Properties predicted by machine learning for known or invented materials

Task: estimate the ML-r2SCAN result for the (112) RbK2NiO2 surface in Cm (from the bulk band edges).
Answer: ionization potential 2.1 eV

Task: estimate the ML-r2SCAN result for Ti2SiS5 in P1.
Answer: shear modulus 26 GPa